Mg₁₅HgSe₈S₈(0 2 1) (C2) | ML-r2SCAN meta-GGA | E_surf: 0.6 J m⁻²